Estimates only: a machine-learned model predicted what each named method would give, and no value below is a calculation or measurement. Some random noise has been added.

For Ti-terminated TiB₂(0001) covered first with B impurities at 3.6e14 cm⁻² and then with Au(111) (remark: not checked against measurements), estimated r2SCAN gives the relaxed interfacial work of separation as 4.1 J/m^2.
Result for W(110) deposited over 9.8e14 F atoms per square centimetre on B-terminated Mo₂B(001) (remark: not checked against measurements), estimated r2SCAN level, relaxed separation energy per unit area: 0.3 J/m^2.
Applied to Bi(0001) on B-terminated W₂B(001) with B at 0.43 monolayer coverage trapped beneath the film (remark: not checked against measurements), estimated r2SCAN gives the separation energy per unit area (after relaxation, impurity kept on the side that minimizes the energy) as 0.8 J/m^2.
Based on estimated r2SCAN, the relaxed separation energy per unit area for the Rh(111)/Li₂O(111) junction incorporating Cl at 0.46 monolayer coverage (remark: not checked against measurements) is estimated at 0.4 J/m^2.
The estimated r2SCAN data give the work of separation (relaxed, with the impurity staying on whichever surface gives the lower energy) for the Sb(0001)/Ni₂Si(100) stack with 1.75 ML of H between the layers (remark: not checked against measurements) as about 0.3 J/m^2.
If you need the film-substrate work of separation (including relaxation, with the impurity remaining on the surface where it is more stable) for V-terminated V₃Si(001) covered first with an amount of Cl equivalent to 2/3 ML and then with Mg(0001) (remark: not checked against measurements), estimated r2SCAN gives 0.1 J/m^2.
